Estimates, from a fitted model

# ML-estimated bulk modulus [GPa]
ZrTa2 (space group Fd-3m): 148
MgSi2: 63
GaPdV: 153
Ba0.84La0.16MgO2.833: 101
ErSi0.501Ge1.169: 87
As2CeCs2O8: 37.5
CrLi4O3: 81
Sm2Ga2NiO7: 174